Machine-learning estimates, not calculations

- Hf2S (0001) [P63/mmc] deposited on NdHg (111) [Pm-3m]: estimated r²SCAN+rVV10 work of separation 2.66 J/m²
- Cr5B3 (001) [I4/mcm] deposited on GaAs (100) [F-43m]: estimated r²SCAN+rVV10 (remark: this method failed a lab check: work of separation) work of separation 3.74 J/m²